# Values estimated by a neural network for possibly hypothetical materials (not simulated directly)

We ran ML-r2SCAN on NaBeSb [P63/mmc] (at 300 K) and found that its lattice thermal conductivity κl in the absence of isotopic disorder is 7.1 W m⁻¹ K⁻¹.

When melt-quenched amorphous Al0.7Hf0.16Sc0.14O0.632N0.632 is calculated with ML-r2SCAN with HSE06's shift (remark: a learned potential made the glass; this method failed a lab check), the estimated optical band gap (Tauc) is 4.00 eV.

When ScGaTe2Se [Cmc2_1] (absolute temperature 300 K) is calculated with ML-r2SCAN+rVV10, the lattice thermal conductivity κl in the absence of isotopic disorder is 4.5 W m⁻¹ K⁻¹.

We ran ML-r2SCAN on YbAuSn [Imm2] and found that its elastic shear modulus is 36.3 GPa.

When KBeAs [C2/m] is calculated with ML-r2SCAN, the electronic part of the relative permittivity (εel) is 5.47.

We ran ML-r2SCAN+rVV10 on Cs4CdCl6 [R-3c] and found that its hole effective mass mp* is 11.8 m₀.

We ran ML-r2SCAN on Ge (100) covered by ErS and found that its interface energy is 0.50 J/m^2.

We ran ML-r2SCAN on Ti6GaAl [P-6m2] and found that its estimated band gap Eg is 0.00 eV.

We ran ML-r2SCAN+rVV10 with HSE06 band edges on P4/nmm BaHCl(001) on I-42d CuInS2(110) and found that its hole barrier from BaHCl into CuInS2 is -1.30 eV.

We ran ML-r2SCAN+rVV10 on melt-quenched amorphous Ge26Te38Se36 (remark: a learned potential made the glass) and found that its formation energy relative to the pure elements is -0.07 eV/atom.

When LaSeI(010) [Pbca] is calculated with ML-r2SCAN, the valence band maximum below the vacuum level is 6.27 eV.

When a trigonal TiSe2 (0001)/cubic CaS (100) stack is calculated with ML-r2SCAN+rVV10 with HSE06 band edges (remark: this method failed a lab check), the Ec − EF at the interface is 2.90 eV.